Estimated by a model fitted to DFT

| Formula | Symmetry | Case | Functional | Remark | Result |
|---|---|---|---|---|---|
| HfZrO4 | Pc | Ca_Hf-Si_Zr complex, an ordered alloy | ML-estimated HSE06 | shallow levels aren't counted | transition level above valence band (0/-2) 1.46 eV |
| m-ZrO2 | - | K_Zr substitution paired with a Li interstitial | ML-predicted HSE06 | shallow levels aren't counted | position of the +2/0 level above the VBM 0.87 eV |